About these data: all values are estimated by a machine-learned model of the named method and are neither calculated nor measured. Some random noise has been added.

The incremental interstitial binding energy for silicon containing an extra Mo atom between lattice sites attached to the S3V cluster (remark: all defects neutral), according to ML-DFT-HSE06, is about 1.5 eV.
ML-DFT-HSE06 puts the association energy (neutral pair from neutral constituents, > 0 is attractive) for the Mn–vacancy complex (Mn_{Zr}–V_{O}) in monoclinic ZrHfO4 (Pc, No. 7, an ordered alloy) at 3.88 eV.
Note on Sn on Ca's site next to interstitial C in CaF2 (Fm-3m): association energy (neutral pair from neutral constituents, isolated defects minus complex) with ML-DFT-HSE06 is about 4.2 eV.
Next is one Zr atom in an interstitial position at the Si(110) face beneath a layer of TiPt₃ (remark: an idealized interface), where ML-DFT-r2SCAN puts the segregation energy per atom (most stable interface position minus a position inside the semiconductor) at about -2.7 eV.
In this work, the association energy (neutral defects, positive if bound) for a defect pair of an Al interstitial and a Pt interstitial in baddeleyite (zirconia) at the ML-DFT-HSE06 level is 0.3 eV.
Result for B on Ge's site next to Na on Ge's site in zinc-blende SiGe (F-43m, an ordered alloy), ML-DFT-HSE06 level, complex binding energy for neutral pair from neutral constituents (positive means attraction): 1.0 eV.
Property: interstitial binding energy (relative to the existing neutral cluster and a distant neutral interstitial, positive if bound); system: diamond cubic Si (Fd-3m) containing F at an interstitial site attached to a vacancy whose nearest neighbours include three Mg; ML-DFT-HSE06 value: about 3.45 eV.
Result for the Ni(111)/RuO₂(100) junction incorporating 9.0 atoms/nm² of Cl (remark: this method has passed no lab check, and failed one on pairs that react), ML-r²SCAN+rVV10 level, interfacial work of separation: about 0.4 J m⁻².
For a single Al atom replacing Si in the interfacial region of Ir₂Si/Si(110) (remark: an idealized interface), the best-site segregation energy (interface minus semiconductor interior) at the ML-DFT-r2SCAN level of theory is -1.68 eV.
With exchange and correlation described by ML-DFT-HSE06, the E<sub>b</sub> for neutral pair from neutral constituents (positive = bound) for an Ag–N defect pair (Ag<sub>i</sub>–N<sub>Se</sub>) in 2H-WSe<sub>2</sub> is 2.40 eV.
Turning to the boron-sulfur pair (B_i–S_i) in elemental silicon-I, the ML-DFT-HSE06 E_bind (neutral defects, positive = bound) amounts to 2.3 eV.
